MgSO4 (space group R-3c, rhombohedral)
functional: ML-HSE06
optical permittivity ε_opt: 2.4

RbEr2Cu3S5 (space group Cmcm, orthorhombic)
functional: ML-r2SCAN
r2SCAN electronic dielectric constant: 6.8

CsPrW2O8 (space group Pccm, orthorhombic)
functional: ML-r2SCAN
optical permittivity ε_opt: 3.6

Rb2Pd3S4 (space group Fmmm, orthorhombic)
functional: ML-r²SCAN and r²SCAN+rVV10
optical permittivity ε_opt: 6.1

ordered Mg0.4Hg0.2Cd0.4Se (space group I-4m2, tetragonal)
functional: ML-r2SCAN
optical permittivity ε_opt: 6.1

Ca2MoTc2O12 (space group C2/c)
functional: ML-r2SCAN
r2SCAN electronic dielectric constant: 3.4

Ge2AsPBr2 (space group Pnma, orthorhombic)
functional: ML-r2SCAN
r2SCAN electronic dielectric constant: 6.4

Tl2CuTePdO5 (space group P-1, triclinic)
functional: ML-HSE06
optical permittivity ε_opt: 5.7

MgZrSi2Ni3O10 (space group P-1)
functional: ML-r²SCAN+U and HSE06
optical permittivity ε_opt: 3.5

BaO2 (space group Pna2_1, orthorhombic)
functional: ML-HSE06
optical permittivity ε_opt: 3.1

ZnSrTiF6 (space group R-3m, rhombohedral)
functional: ML-r²SCAN+U and HSE06
optical permittivity ε_opt: 2.2

Na2EuSiO4 (space group P3_121, trigonal)
functional: ML-PBEsol+U
optical permittivity ε_opt: 3.3

Gd2ZnO4 (space group C2/m, monoclinic)
functional: ML-r²SCANh
optical permittivity ε_opt: 3.8

La9GdFe2O18 (space group P-1, triclinic)
functional: ML-r2SCAN
r2SCAN electronic dielectric constant: 4.4

Gd3HgAlS7 (space group P63)
functional: ML-HSE06
optical permittivity ε_opt: 6.5

Cr3Fe6CuNi5O19 (space group Cm, monoclinic)
functional: ML-r2SCAN
optical permittivity ε_opt: 6.7